Crystal & Space group & System & Theory & E_vac − E_VBM [eV] \\
\hline
CaAgTeF & #129 & (103) face, from the bulk band edges & ML-DFT-r2SCAN & 4.52 \\
BaVO3F & Pnma & (001) surface, from the bulk band edges & ML-DFT-r2SCAN & 6.54 \\
dicalcium diphosphate & #1 & (010) face, from the bulk band edges & ML-DFT-HSE06 & 8.25 \\
Gd2Mn3VC6O23 & R-3 & (11-20) surface, from the bulk band edges & ML-r2SCAN+U & 7.57 \\
Y2GeS5 & #14 & (011) face, from the bulk band edges & ML-DFT-HSE06 & 6.56 \\
MgVF6 & #12 & (001) face, from the bulk band edges & ML-DFT-HSE06 & 9.73 \\
CaSiO3 & P-1 & (011) surface, from the bulk band edges & ML-DFT-r2SCAN & 6.83 \\
GdPdSbO6 & #149 & (11-20) face, from the bulk band edges & ML-DFT-HSE06 & 8.26 \\
BiSc3O6 & #11 & (001) face, from the bulk band edges & ML-DFT-HSE06 & 5.78 \\
yttrium titanium tantalum oxide & #8 & (20-1) face, from the bulk band edges & ML-DFT-r2SCAN & 7.81 \\
Ba3Si6O12N2 & Cm & (31-3) surface, from the bulk band edges & ML-DFT-r2SCAN & 6.35 \\
Ba9Y2S12 & #12 & (110) face, from the bulk band edges & ML-DFT-HSE06 & 4.97 \\